Approximate values from a learned model for materials that may not exist (not first-principles results)

formula  space group  functional  result
Mn2Fe2Re4NiB3  Cmcm  ML-r2SCAN meta-GGA  average linear thermal expansion coefficient at 300 K 7 ×10⁻⁶ K⁻¹
Ac3HoCo2Si8  P-1  ML-r2SCAN, quasi-harmonic to first order  α_V/3 at 300 K (r2SCAN) 10 ×10⁻⁶ K⁻¹
CaB2C2  P4/mbm  ML-r2SCAN, quasi-harmonic to first order  α_V/3 at 300 K (r2SCAN) 6 ×10⁻⁶ K⁻¹
La4Zr3O12  P-6  ML-r2SCAN meta-GGA  average linear thermal expansion coefficient at 300 K 9 ×10⁻⁶ K⁻¹